Mg₃SiAs₂Po₂ in No. 115 by ML-HSE06 -> predicted energy band gap 0.8 eV
Fe₃Bi₂O₄Br₄ in No. 64 by ML-HSE06 -> predicted energy band gap 2.8 eV
Sr3Zn3Ga6S10O5 in Cc by ML-HSE06 -> predicted energy band gap 3.6 eV
SiBe₁₁O₂₄ in No. 10 by ML-HSE06 -> predicted energy band gap 5.1 eV